According to an ML model of a dielectric-dependent hybrid + SOC, the interface of LaGaO$_{3}$ with Ba$_{0.5}$Ca$_{0.5}$GeO$_{3}$ on a (001) KTaO$_{3}$ substrate (remark: this method failed a lab check) has a hole barrier from the first layer into the second of -0.07 eV.
According to ML-r²SCAN+rVV10, CaY$_{2}$Se$_{2}$S$_{2}$ (space group Pnma, orthorhombic) (remark: without LO-TO splitting) has a highest zone-center phonon frequency of 317 cm⁻¹.
According to ML-PBEsol, a (001)-oriented surface of SrCoAsH (space group P4/nmm, tetragonal) has a surface energy of 0.72 J/m².
At the ML-r²SCAN with HSE06 band edges level, an O-on-F antisite (OF) in Ca$_{2}$Y(CO$_{3}$)$_{2}$F$_{3}$ (space group Pbcn, orthorhombic) (under the most favorable growth conditions for the defect) (remark: further charges may be stable) shows a formation energy with Fermi level in mid gap of 0.29 eV.
At the ML-r2SCAN level, La$_{2}$Mg$_{3}$Re (space group Pmm2, orthorhombic) shows a shear modulus of 22.1 GPa.
At the ML-r²SCAN+rVV10 level, ZnIn$_{2}$Se$_{4}$(100) [I$\bar{4}$] grown on Bi$_{2}$GeO$_{5}$(100) [Cmc2$_{1}$] (remark: this method failed a lab check) shows a work of separation of 0.63 J/m².
At the ML-r2SCAN level, a (001)-oriented surface of LiFeN (space group P4/nmm, tetragonal) shows a work function of 2.15 eV.
According to ML-r²SCAN+D3, glassy As-Ge-Ga-Se (23 at.% Ge, 16 at.% Ga and 10 at.% Se, balance As) (remark: a learned potential made the glass) has a formation energy of -0.17 eV/atom.